{"formula": "LuGe2Mo2O11", "sg": "I4/m", "xc": "ML-r2SCAN+U", "vibrational free energy at 600 K [meV atom⁻¹]": -33}
{"formula": "tetragonal Hf2Pt4Ga3Sn", "sg": "P-4m2, no. 115", "xc": "ML-r2SCAN", "hydrostatic bulk modulus [GPa]": 166}